Neural-network predictions (not first-principles results)

We ran ML-r2SCAN+rVV10 on Rb3Y2HfS6 (space group Imm2, No. 44) and found that its estimated band gap is 0.00 eV.
We ran an ML model of the study of adsorption in HSE06 (starting from r2SCAN's structures) on the (100) surface of Gd2VO5 (space group Cm) and found that its adsorption energy of OH by HSE06 is -0.57 eV.
We ran ML-DFT-r2SCAN on the a-ZrO2/crystalline IrPt interface (remark: a learned potential made the glass) and found that its unrelaxed work of separation is 1.48 J/m².
When the c-BN(001)/Pd5In3 interface is calculated with ML-r2SCAN with HSE06 band edges (remark: this method failed a lab check), the electron barrier is 3.38 eV.